## Fm-3m SrSe(100) on Pnma CsPbBr3(010)
ML-r2SCAN+rVV10 with HSE06 band edges results
valence band offset E_v(film) − E_v(substrate): 0.07 eV

## CdPtF6 in R-3, (10-11) surface
ML-r2SCAN+U results
ionisation energy: 7.97 eV

## 1L ZrS3 on a Cu3Au (111) electrode
ML-r2SCAN+rVV10 with HSE06 band edges results
remark: this method failed a lab check
n-type Schottky barrier height: 0.12 eV

## R-3m MgAl2Se4(0001) on P-3m1 MgO2H2(0001)
ML-r2SCAN+rVV10 with HSE06 band edges results
valence band offset E_v(film) − E_v(substrate): 0.40 eV